| Crystal | Theory | Remark | Φ<sub>Bn</sub> [eV] |
|---|---|---|---|
| Ru<sub>2</sub>Si/α-Ga<sub>2</sub>O<sub>3</sub>(11-20) contact | ML-r²SCAN with HSE06 band edges | this method failed a lab check | 0.47 |
| ScNi on Si(001), with segregated P | ML-r²SCAN with HSE06 band edges | this method failed a lab check | 0.20 |
| TaPt<sub>2</sub>/Ga<sub>2</sub>AsP(001) contact | ML-r²SCAN with HSE06 band edges | this method failed a lab check | 1.04 |
| PdBi<sub>2</sub>/AlN(10-10) contact | ML-r²SCAN with HSE06 band edges | this method failed a lab check | 2.95 |
| HfSn on AlGaAs2(001) | ML-r²SCAN with HSE06 band edges | this method failed a lab check | 0.81 |
| TiSi/diamond(110) contact | ML-r²SCAN with HSE06 band edges | this method failed a lab check | 4.28 |
| NiGa/c-BN(110) contact | ML-r²SCAN with HSE06 band edges | this method failed a lab check | 2.71 |
| YRh<sub>5</sub>/H-terminated diamond(001) contact | ML-r²SCAN with HSE06 band edges | this method failed a lab check | 3.75 |
| CuZn/4H-SiC(000-1) contact | ML-r²SCAN with HSE06 band edges | this method failed a lab check | 2.55 |
| La<sub>3</sub>Se<sub>4</sub>/AlN(000-1) contact | ML-r²SCAN with HSE06 band edges | this method failed a lab check | 2.89 |
| Pt<sub>5</sub>Ga<sub>3</sub>/F-terminated diamond(111) contact | ML-r²SCAN with HSE06 band edges | this method failed a lab check | 0.98 |
| Ti<sub>2</sub>AlN/diamond(110) contact | ML-r²SCAN with HSE06 band edges | this method failed a lab check | 4.38 |
| Ni<sub>2</sub>In<sub>3</sub>/β-Ga<sub>2</sub>O<sub>3</sub>(001) contact | ML-r²SCAN with HSE06 band edges | this method failed a lab check | 0.96 |
| Ti<sub>2</sub>AlC/ZnO(10-10) contact | ML-r²SCAN with HSE06 band edges | this method failed a lab check | -0.23 |
| TaRu/diamond(001) contact | ML-r²SCAN with HSE06 band edges | this method failed a lab check | 4.16 |
| Pd<sub>3</sub>Sn/O-terminated diamond(001) contact | ML-r²SCAN with HSE06 band edges | this method failed a lab check | 2.77 |
| YB2 on AlGaN2(000-1) | ML-r²SCAN with HSE06 band edges | this method failed a lab check | 0.47 |
| Fe<sub>3</sub>Sn/4H-SiC(000-1) contact | ML-r²SCAN with HSE06 band edges | this method failed a lab check | 1.50 |
| Sr<sub>5</sub>Si<sub>3</sub>/AlN(0001) contact | ML-r²SCAN with HSE06 band edges | this method failed a lab check | 1.95 |
| PtBi on Si(110), with segregated H | ML-r²SCAN with HSE06 band edges | this method failed a lab check | 0.69 |
| Nb<sub>3</sub>Sb/Si(111) contact, with interfacial In | ML-r²SCAN with HSE06 band edges | this method failed a lab check | 0.42 |
| TaC/ZnO(10-10) contact | ML-r²SCAN with HSE06 band edges | this method failed a lab check | -0.22 |
| LaSe/4H-SiC(0001) contact | ML-r²SCAN with HSE06 band edges | this method failed a lab check | 0.93 |
| SnP<sub>3</sub>/InAlP<sub>2</sub>(001) contact | ML-r²SCAN with HSE06 band edges | this method failed a lab check | 1.01 |
| ZrGa<sub>2</sub>/ZnTe(110) contact | ML-r²SCAN with HSE06 band edges | this method failed a lab check | 1.04 |
| YPb<sub>2</sub>/Ge(001) contact | ML-r²SCAN with HSE06 band edges | this method failed a lab check | 0.24 |
| NbB<sub>2</sub>/AlGaN<sub>2</sub>(0001) contact | ML-r²SCAN with HSE06 band edges | this method failed a lab check | 2.62 |
| La<sub>2</sub>Ni<sub>3</sub>/ZnSe(110) contact | ML-r²SCAN with HSE06 band edges | this method failed a lab check | 0.41 |
| Ni<sub>2</sub>Ga<sub>3</sub>/InAlAs<sub>2</sub>(110) contact | ML-r²SCAN with HSE06 band edges | this method failed a lab check | 0.54 |
| Hf<sub>5</sub>Si<sub>3</sub>/H-terminated diamond(110) contact | ML-r²SCAN with HSE06 band edges | this method failed a lab check | 4.89 |
| TaRh<sub>3</sub>/ZnO(000-1) contact | ML-r²SCAN with HSE06 band edges | this method failed a lab check | 0.10 |
| ScGe/Si(110) contact, with interfacial Sb | ML-r²SCAN with HSE06 band edges | this method failed a lab check | 0.28 |